Crystal; Space group; System; Functional; Remark; Result
IrP₂O₇; P-1; at 300 K; ML-r2SCAN; -; lattice thermal conductivity κl in the absence of isotopic disorder 7.6 W/(m K)
a-Zr₁₄.₂Hf₁₂.₈Al₇.₆O₆₅.₄; -; -; ML-r2SCAN+rVV10; a learned potential made the glass; E-modulus 145 GPa
AlAs₁₋ₓPₓ (x = 0.625)/In₀.₃₁₂₅Al₀.₄₃₇₅Ga₀.₂₅As grown on GaAs₀.₅₆₂₅Sb₀.₄₃₇₅(001); -; -; ML-HSE06 + spin-orbit coupling; this method failed a lab check; valence band offset of AlAs₀.₃₇₅P₀.₆₂₅ with respect to In₀.₃₁₂₅Al₀.₄₃₇₅Ga₀.₂₅As -0.36 eV
Zr₂TiGe₂Mo₃N₂; Amm2; -; ML-r2SCAN; -; ρ(300 K) 66 μΩ·cm
BaCu₂InSn; I4mm; -; ML-r2SCAN; -; bare plasma frequency ωpl 4.74 eV
Li₅AuB₆C₆; R-3m; interchange of one B atom and one C atom, charge: 0; ML-r2SCAN; -; site-exchange energy for two neighboring atoms 0.63 eV
Cs(O₂)₄(201) slab; C2/m; -; ML-r2SCAN; -; work function 4.67 eV
Pm-3m Ba3SnO(110) on Pnma YF3(111); -; -; ML-r2SCAN+rVV10 with HSE06 band edges; this method failed a lab check; electron injection barrier 2.28 eV
Al₂Cd₂Sb₄Te₁₁; Pbam; -; ML-r2SCAN; -; conduction-band effective mass 0.37 m₀
Li3MnTi2Se6; P-1; (100) surface; ML-r2SCAN; -; E_surf 0.39 J/m²
CsZnScS₃; Cmcm; migration of the S vacancy, ion charge: -2, path: the easiest; ML-r2SCAN+rVV10 on a learned potential's paths; -; activation barrier for hopping 1.12 eV
β-(AlₓGa₁₋ₓ)₂O₃ (x = 0.625)/β-(AlₓIn₁₋ₓ)₂O₃ (x = 0.75) grown on β-Al₀.₇₅Ga₁.₂₅O₃(010); -; -; an ML model of a dielectric-dependent hybrid + spin-orbit coupling; this method failed a lab check; valence band offset of β-Al₁.₂₅Ga₀.₇₅O₃ with respect to β-Al₁.₅In₀.₅O₃ 0.16 eV
columbite-type MgNb₂O₆; -; Ga_Mg defect; an ML model of the study of a defect (r2SCAN, against HSE06's band edges); further charges may be stable; ΔEf of the defect at midgap under optimal growth conditions for its formation -1.02 eV
Rb₃MnCl₅; I4/mcm; -; ML-r2SCAN+rVV10; -; effective hole mass 8.6 m₀
Bi₆Cr₂O₁₅; Ccc2; temperature: 300; ML-r2SCAN+rVV10; -; isotope-pure κph at room temperature, averaged over directions (BTE, r2SCAN) 0.70 W/(m K)
Rb₂Hf₂TlCrCl₉; P-1; -; ML-r2SCAN+U+rVV10; -; conduction-band effective mass 9.5 m₀
C₄H₁₀K₂O₁₂P₄Cd₂; P-1; -; ML-HSE06; -; predicted band-gap energy 6.09 eV
HfZr3C3; Pm-3m; neutral Hf vacancy, Hf-rich; ML-r2SCAN; -; defect formation enthalpy ΔHf 5.04 eV
NiWB amorphous alloy (atomic ratio Ni:W:B = 38:25:37); -; -; ML-r2SCAN; a learned potential made the glass; density 11.84 g/cm^3
Ti₃V₄Mo₂; C2/m; neutral v_Mo defect, Mo-rich; ML-r2SCAN; -; defect formation enthalpy ΔHf 3.04 eV
Ba₂Cu₂AsPS₆; P2₁; -; ML-r2SCAN+rVV10; -; conduction-band effective mass 1.04 m₀
Al₄₉InNi₇Ge₇; R-3m; neutral V_Al defect, Al-rich; ML-r2SCAN; -; defect formation enthalpy ΔHf 0.04 eV
HfGe₂O₆; Pbcn; neutral V_O defect, O-rich; ML-r2SCAN; -; defect formation enthalpy ΔHf 4.87 eV
Ba₆Li₃Hf₃Nb₇O₃₁(110) slab; Pbam; -; ML-r2SCAN; -; valence band maximum below the vacuum level 5.60 eV
Cu₂ZnZrTe₄(110) slab; I-42m; from the bulk band edges; ML-HSE06; -; valence band maximum below the vacuum level 5.43 eV
TiS₂/single-layer WSi₂N₄; -; -; ML-r2SCAN+rVV10; -; unrelaxed W_sep 0.30 J/m²
amorphous In37Cr33Co30 oxide; -; -; ML-r2SCAN+rVV10; a learned potential made the glass; density 5.65 g/cm^3
RhSb contact on GaAs(110); -; -; ML-r2SCAN; -; interfacial energy γ 0.77 J/m²
orthorhombic PdF₄(110)/ZrO₂(001) [Pbca], fit 2; -; -; ML-r2SCAN+rVV10 with HSE06 band edges; -; valence band offset of PdF₄ with respect to ZrO₂ -0.43 eV
K₂OsNbO₆; Fm-3m; -; ML-r2SCAN+rVV10; -; bulk modulus B0 203 GPa
CsBiO₂; C2/c; -; ML-HSE06+D3; -; ΔHf -1.34 eV atom⁻¹
Al(110)/single-layer WSSe (S side down); -; -; ML-r2SCAN+rVV10; -; unrelaxed W_sep 0.59 J/m²